Estimates, from a fitted model

For each compound: ML-estimated θ_D [kelvin]; ML-estimated bulk modulus [GPa]
Au0.889Cr0.111 = 159, 147
Sc2Ce2Ge3 = 279, 74
IPt<sub>4</sub>Si<sub>12</sub> = 335, 132
P63/mmc GdMoGe3 = 295, 108
YbTc<sub>2</sub>Sn<sub>2</sub> = 242, 103
ScTl3 = 133, 55
LiZn<sub>2</sub>AgS<sub>4</sub> = 289, 61
Ta0.95P0.05SeS = 210, 48.7